Machine-learning estimates, not calculations

the tetragonal CoSn$_{2}$ (110)/WC-type ZrTe (10-11) interface was studied in ML-r2SCAN+rVV10, where its ideal work of separation (W$_{sep}$) equals 1.96 J/m².
Ir (001)/TiAl-ended Ti$_{3}$AlN (111) (antiperovskite type) was studied in ML-r2SCAN+rVV10 (remark: this method has passed no lab check, and failed one on pairs that react), where its separation work equals 6.53 J/m².